Task: estimate the ML-DFT-r2SCAN result for GaRhPd (No. 12).
Answer: predicted E$_{gap}$ 0.0 eV

Q: What does ML-DFT-r2SCAN give for DyLiSb$_2$ (No. 229)?
A: The shear modulus is 27 GPa.

Task: estimate the ML-r2SCAN+rVV10 and HSE06 result for Hf$_2$SnO$_6$ (No. 136).
Answer: electronic contribution to the dielectric constant 4.0

Task: estimate the ML-r2SCAN+rVV10 result for MnBi$_{19}$Te$_8$ (No. 156).
Answer: intraband plasma frequency 1.3 eV

Task: estimate the ML-DFT-r2SCAN result for Tb2GeNiH2 (Amm2).
Answer: resistivity ρ at 300 K 35 μΩ cm

Task: estimate the ML-DFT-r2SCAN result for SrSnAu$_2$Zn (No. 119).
Answer: K$_0$ 71 GPa

Q: What does ML-DFT-r2SCAN give for VZn6Ag2Au15 (P4/mmm)?
A: The intraband plasma frequency is 5.1 eV.

Task: estimate the ML-DFT-r2SCAN result for LiMo$_4$ (No. 166).
Answer: shear modulus 70 GPa

Q: What does ML-r2SCAN+rVV10 give for Ga(010)/Si-terminated Ti$_3$SiC$_2$(0001) (remark: this method failed a lab check)?
A: The work of separation is 2.2 J/m².

Task: estimate the ML-r2SCAN+rVV10 result for W(110)/BiOCl(001) (remark: this method failed a lab check).
Answer: work of separation 0.7 J/m²

Q: What does ML-r2SCAN+rVV10 with HSE06 band edges give for a MgBr$_2$(0001)/Te$_2$O$_5$(10$\bar{1}$) junction, lattice match 2?
A: The valence band discontinuity ΔE$_v$ (positive if higher in MgBr$_2$) is 0.5 eV.

Task: estimate the ML-DFT-r2SCAN result for BaRhZn2 (R-3m).
Answer: predicted E$_{gap}$ 0.0 eV